Co(NH3)2Br2 in C2/m; ML-r2SCAN+U+rVV10; bulk modulus: 21 GPa
Li3Sc3HfSe8 in R-3m; ML-r2SCAN and r2SCAN+rVV10; static permittivity: 23
Nb3FeB7 in Cmcm, (010) surface; ML-DFT-r2SCAN; surface energy: 2.5 J/m2
BaV on amorphous ZrO2; ML-DFT-r2SCAN (remark: a learned potential made the glass); unrelaxed work of separation: 2.9 J/m²